Values estimated by a neural network for known or invented materials (not simulated directly).

Within ML-r2SCAN+rVV10, C20H28NiS6 (P-1) is found to have an elastic shear modulus of 6.0 GPa.
Sc2Nb6W (P-1) was studied in ML-r2SCAN, where its elastic shear modulus equals 38.4 GPa.
Bi3SbS6 (R-3m) was studied in ML-r2SCAN+rVV10, where its elastic shear modulus equals 18.2 GPa.
Within ML-r2SCAN, ZnRhTe (P-3m1) is found to have an elastic shear modulus of 18.8 GPa.
AgBSe2 (C2) was studied in ML-r2SCAN+rVV10, where its elastic shear modulus equals 17.6 GPa.
V4Fe2CO (P-3m1) was studied in ML-r2SCAN, where its elastic shear modulus equals 110 GPa.
Within ML-r2SCAN, KNi8Be4P3 (P4/mmm) is found to have an elastic shear modulus of 48.6 GPa.
La2AlPd2 (R3) was studied in ML-r2SCAN, where its elastic shear modulus equals 19.6 GPa.
NaAgZrS3 (P21/m) was studied in ML-r2SCAN+rVV10, where its elastic shear modulus equals 19.0 GPa.
Within ML-r2SCAN+rVV10, Sr6HfSb3Au9 (Immm) is found to have an elastic shear modulus of 25.9 GPa.
MgMn16Ge (Cm) was studied in ML-r2SCAN, where its elastic shear modulus equals 48.0 GPa.
Ag2Be2Ni (I4/mmm) was studied in ML-r2SCAN, where its elastic shear modulus equals 50 GPa.
Within ML-r2SCAN, YInCo2 (P4/mmm) is found to have an elastic shear modulus of 55 GPa.
Sr2NiSi2 (C2/m) was studied in ML-r2SCAN, where its elastic shear modulus equals 26.6 GPa.
KLaCd2Te2S2 (C2/m) was studied in ML-r2SCAN+rVV10, where its elastic shear modulus equals 13.9 GPa.
Fe8Zn (I4/mmm) was studied in ML-r2SCAN, where its elastic shear modulus equals 60 GPa.
Ca12Mn7Mo2F44 (I4/m) was studied in ML-r2SCAN+U, where its elastic shear modulus equals 33.7 GPa.
YZnInSe3 (Cmcm) was studied in ML-r2SCAN+rVV10, where its elastic shear modulus equals 17.1 GPa.
Zr2PIr2Rh (Cmmm) was studied in ML-r2SCAN, where its elastic shear modulus equals 97 GPa.
Within ML-r2SCAN+rVV10, Fr2Te (P63/mmc) is found to have an elastic shear modulus of 5.6 GPa.
MnSe6F2 (P-1) was studied in ML-r2SCAN+rVV10, where its elastic shear modulus equals 12.0 GPa.
Within ML-r2SCAN+U, Mo6OF11 (C2) is found to have an elastic shear modulus of 18.5 GPa.
TiRuIr6 (Fm-3m) was studied in ML-r2SCAN, where its elastic shear modulus equals 227 GPa.
Mn14CuGa (P-6m2) was studied in ML-r2SCAN, where its elastic shear modulus equals 52 GPa.